Approximate values: calculated results with some random noise added.

Modelling an amorphous Ti0.33(Si,Ge)0.67 contact on Si0.5Ge0.5 (sample 3) with the Ge atom at site 3 of layer 1 (coordinated to 2 Ti, 1 Ge and 2 Si) replaced by Al with approximate r²SCAN (Ansatz, unrelaxed), one finds that the shift of the electron barrier is 0.4 eV.
For reference, the approximate r²SCAN with HSE06 band edges hole barrier for ZnO(0001) with an Au overlayer (remark: this method failed its lab check) is about 2.1 eV.
The approximate r2SCAN number for the energy relative to the main interface site (in place of Ga, in the interior of GaAs) of a substitutional Si impurity (Al or Ga site) at the Al0.5Ga0.5As/GaAs(001) interface (1.56×10¹⁴ per cm²) is -0.11 eV.
Property: valence offset (film less substrate); system: P4mm BaTiO3(100) on Fd-3m Co3O4(100); approximate r²SCAN+rVV10 with HSE06 band edges value: about 0.89 eV.
For a cubic Rb2S(110)/cubic Si(110) stack, the conduction offset (film less substrate) expected from approximate r²SCAN+rVV10 with HSE06 band edges is -0.42 eV.
System: a F(O)-Si(Zn) pair in wurtzite ZnO; functional: approximate HSE06; binding energy (positive if they attract) (Fermi level at the valence band's top): about -1.5 eV.
For the binding energy (positive if they attract) (between neutral defects) for N on O's site next to a vacancy of O in monoclinic HfO2 (P21/c), the approximate HSE06 value is about 2.83 eV.
The approximate HSE06 with spin–orbit coupling prediction for the electron barrier from the first layer into the second of the junction between InP0.6875As0.3125 and InP0.8125As0.1875, strained to InP (001) is about 0.14 eV.
[approximate r2SCAN] The energy relative to the main interface site (in place of As, in the seventh atomic layer of GaAs) for C in place of As at the interface of Al0.5Ga0.5As on GaAs(001) (1.56×10¹⁴ per cm²) is 0.30 eV.
In the case of the junction between β-Ga0.75Al1.25O3 and β-Al1.25In0.25Ga0.5O3, strained to β-Al1.25In0.25Ga0.5O3 (010) (remark: this method failed a lab check: barrier for holes), the hole barrier from the first layer into the second from approximate dielectric-dependent hybrid with spin–orbit coupling is about 0.0 eV.
Approximate r2SCAN binding energy (positive if they attract) (Ga_Al(0) + Si_Al(+1) → Ga_Al–Si_Al(+1)) for Ga on Al's site next to Si on Al's site in θ-Al2O3 (C2/m): about -0.01 eV.
Evaluating the valence offset (film less substrate) for a hexagonal CdS(11-20)/monoclinic MgV2O6(001) stack with approximate r²SCAN+rVV10 with HSE06 band edges gives about 1.18 eV.
